Estimates, from a fitted model

For each compound: ML-estimated static dielectric constant; ML-estimated Young modulus [GPa]; ML-estimated atomic volume [Å³ per atom]
BaAg2Se2 14.3, 47.5, 25.9
FeSeCl 9.3, 41.7, 21.0
SrZrSb2O8 14.7, 115, 14.36
Li0.97Mg0.126Co0.294Si1.61O4 6.0, 108, 11.43
SrHf0.46Ti0.54O3 65, 253, 12.73
Pb0.33Cd0.67F2 (No. 225) 12.4, 72, 14.74
Bi5O6Sb3Se6 193, 66, 20.7
K3Nb2V3O14 18.3, 74, 15.57
Ba2HP 18.6, 44.3, 29.9
CaBrCl 6.6, 27.6, 30.0
Ba2NiY2Se6 17.3, 64, 26.7
LaTiSbO6 21.9, 157, 13.40
BaRu0.4Ti0.6O3 42.1, 195, 13.07
Sr0.96Ca0.04TaNO2 83, 303, 13.02
Pb3S0.2Se0.8O5 (No. 36) 24.1, 39.4, 17.66
EuTaCrO6 25.1, 191, 12.16
MnSi2 39.8, 291, 12.21
H2AgYSi6O15 (No. 64) 6.2, 76, 12.82
Pt0.9Eu0.1O2 14.5, 172, 11.48
Ba4NaBe9Mo2N13 14.7, 146, 12.84
SCl4 4.76, 10.9, 28.2
Sr2LaNbO6 32.7, 150, 14.84
Ba2DyNbGd0.0166Y0.0014O6.04 40.6, 200, 15.10
Sc5Co2O12 16.2, 194, 11.18